Machine-learning estimates, not calculations

surrogate r²SCAN+rVV10 predicts that cubic Cu₃TaS₄ (110) with a cubic Mg₂Ge (110) overlayer has a work of separation (WoS) of 1 J m-2.
surrogate r²SCAN+rVV10 gives Pnnm CuSe2(001) on I4/mmm In(101) a work of separation (WoS) of 1 J m-2.
surrogate r²SCAN+rVV10 gives tetragonal V₃B₂ (201) with a tetragonal WSi₂ (001) overlayer a work of separation (WoS) of 4.2 J m-2.
surrogate r²SCAN+rVV10 predicts that the Ba (110)/Zr-terminated CaZrO₃ (010) interface (remark: this method failed a lab check: a work of adhesion's change between two substrates) has an interfacial cleavage energy of 1.1 J m-2.
surrogate r²SCAN+rVV10 predicts that P3121 AlPO4(0001) on R-3 ZnGeO3(0001) has a work of separation (WoS) of 1.9 J m-2.
surrogate r²SCAN+rVV10 predicts that hexagonal Sc₅Ge₃ (0001) with a D03-ordered Fe₃Al (100) overlayer has a work of separation (WoS) of 3 J m-2.
surrogate r²SCAN+rVV10 predicts that spinel ZnCr₂O₄ (100) with a B2 YbIn (100) overlayer (remark: this method failed a lab check: work of separation) has a work of separation (WoS) of 3.1 J m-2.
surrogate r²SCAN+rVV10 predicts that Fd-3m MgCu2(100) on P42/mnm RuIn3(001) (remark: this method failed a lab check: work of separation) has a work of separation (WoS) of 2.3 J m-2.
surrogate r²SCAN+rVV10 gives P63/mmc V2AlC(0001) on P63mc CdBr2(0001) [4H polytype] (remark: this method failed a lab check: work of separation) a work of separation (WoS) of 1.3 J m-2.
surrogate r²SCAN+rVV10 predicts that cubic SrPd₂ (100) with a rutile-type RuO₂ (100) overlayer has a work of separation (WoS) of 2.5 J m-2.
surrogate r²SCAN+rVV10 gives orthorhombic BaCO₃ (001) with an orthorhombic NiSi (011) overlayer (remark: this method failed a lab check: work of separation) a work of separation (WoS) of 0.9 J m-2.
surrogate r²SCAN+rVV10 gives orthorhombic PtF₄ (010) with a monoclinic SrAl₄O₇ (100) overlayer a work of separation (WoS) of 1.3 J m-2.